Surrogate-model predictions

## Rb2HgO2(001) with a ZrIr3(100) overlayer
ML-r2SCAN+rVV10 results
remark: this method failed a lab check: work of separation
ideal work of separation: 1.4 J m-2

## Fd-3m ScNi2(100) on Fm-3m NdSb(100)
ML-r2SCAN+rVV10 results
ideal work of separation: 2.1 J m-2

## Cr(110) on rock salt-structured ZrC(001)
ML-r2SCAN+rVV10 results
remark: this method has passed no lab check, and failed one on pairs that react
ideal work of separation: 3.3 J m-2

## Mo2B(101) with a Nb4N5(100) overlayer
ML-r2SCAN+rVV10 results
ideal work of separation: 3.2 J m-2

## Si(110) with a Pb2ZrTiO6(110) [perovskite (100)] overlayer
ML-r2SCAN+rVV10 results
ideal work of separation: 1.4 J m-2

## BiAlO3(11-20) with a ScB12(110) overlayer
ML-r2SCAN+rVV10 results
remark: this method failed a lab check: work of separation
ideal work of separation: 2.8 J m-2

## YCu5(10-10) with a NiSi2(110) overlayer
ML-r2SCAN+rVV10 results
ideal work of separation: 2.8 J m-2

## AlGaN2(010) [wurtzite (10-10)] with a RbI(110) overlayer
ML-r2SCAN+rVV10 results
ideal work of separation: 0.5 J m-2

## Cr2AlC(10-10) with a Zr2InN(0001) overlayer
ML-r2SCAN+rVV10 results
ideal work of separation: 3 J m-2

## Pm-3m TmTl(110) on R-3m Sr3P2O8(01-12)
ML-r2SCAN+rVV10 results
remark: this method failed a lab check: work of separation
ideal work of separation: 1.4 J m-2

## TiO2(100) [P42/mnm] with a Ti5Te4(110) overlayer
ML-r2SCAN+rVV10 results
remark: this method failed a lab check: work of separation
ideal work of separation: 0.7 J m-2

## Ni3P(110) with a FeNi3(110) overlayer
ML-r2SCAN+rVV10 results
ideal work of separation: 3.5 J m-2

## Ti2N(111) with a HgIn(01-12) overlayer
ML-r2SCAN+rVV10 results
ideal work of separation: 2.4 J m-2

## I4/mmm Pt2Si(100) on P63/mmc Mg(10-11)
ML-r2SCAN+rVV10 results
ideal work of separation: 2.8 J m-2

## LaMg(100) with a Ni3S2(01-12) overlayer
ML-r2SCAN+rVV10 results
ideal work of separation: 3.4 J m-2

## I4/mmm In(001) on Cmcm CrB(111)
ML-r2SCAN+rVV10 results
ideal work of separation: 2 J m-2

## NaF(100) with a Ta2B(101) overlayer
ML-r2SCAN+rVV10 results
remark: this method failed a lab check: work of separation
ideal work of separation: 0.7 J m-2

## AgIn5Se8(001) with a LaOCl(001) overlayer
ML-r2SCAN+rVV10 results
ideal work of separation: 0.4 J m-2

## Zn(0001) on WO3(−101) (monoclinic tungsten trioxide structure)
ML-r2SCAN+rVV10 results
remark: this method failed a lab check: a work of adhesion's change between two substrates
ideal work of separation: 0.7 J m-2

## Na(110) with a PtGe2(110) overlayer
ML-r2SCAN+rVV10 results
ideal work of separation: 1.2 J m-2

## Pm-3m RbCaF3(100) on Fm-3m K2SnCl6(100)
ML-r2SCAN+rVV10 results
ideal work of separation: 0.3 J m-2

## Ba2BiSbO6(0001) with a PtSi(100) overlayer
ML-r2SCAN+rVV10 results
remark: this method failed a lab check: work of separation
ideal work of separation: 1.9 J m-2

## SrSn2As2(0001) with a Mo2C(010) overlayer
ML-r2SCAN+rVV10 results
ideal work of separation: 1.8 J m-2

## I4/m Zr5Te4(100) on F-43m AlP(110)
ML-r2SCAN+rVV10 results
remark: this method failed a lab check: work of separation
ideal work of separation: 1 J m-2

## cubic GaN(100) with a Cr3Si(111) overlayer
ML-r2SCAN+rVV10 results
remark: this method failed a lab check: work of separation
ideal work of separation: 4.7 J m-2

## BaNiF6(11-20) with a Na3As(10-10) overlayer
ML-r2SCAN+rVV10 results
ideal work of separation: 2.1 J m-2

## Ag(111) with a Ta2Si(101) overlayer
ML-r2SCAN+rVV10 results
ideal work of separation: 2.6 J m-2

## K(110) on Ga2O3(100) (β-gallia type)
ML-r2SCAN+rVV10 results
remark: this method failed a lab check: a work of adhesion's change between two substrates
ideal work of separation: 0.8 J m-2

## Sr2In2O5(100) with a LiTl(110) overlayer
ML-r2SCAN+rVV10 results
remark: this method failed a lab check: work of separation
ideal work of separation: 2.3 J m-2

## Pnma BiCuS2(001) on F-43m InP(100)
ML-r2SCAN+rVV10 results
ideal work of separation: 0.7 J m-2

## BeO(10-10) with a BaCO3(001) overlayer
ML-r2SCAN+rVV10 results
ideal work of separation: 0.5 J m-2

## CuZn(110) on TiAl-terminated antiperovskite-structured Ti3AlC(001)
ML-r2SCAN+rVV10 results
remark: this method has passed no lab check, and failed one on pairs that react
ideal work of separation: 2.7 J m-2